Within ML-DFT-r2SCAN, K2Sr2Ca2Si2Hg6O11 (P-31m) is found to have a bulk modulus K of 57 GPa. V5Mo2W3O25F5 (P21) was studied in ML-r2SCAN+U, where its bulk modulus K equals 35.9 GPa.